# Properties predicted by machine learning for possibly hypothetical materials (not calculations)

ML-r2SCAN+rVV10 run on Ge2(TiN2)N2 (Pba2) finished: shear modulus = 75 GPa
ML-r2SCAN run on Bi4La4CdS (#160) finished: predicted band gap = 0.00 eV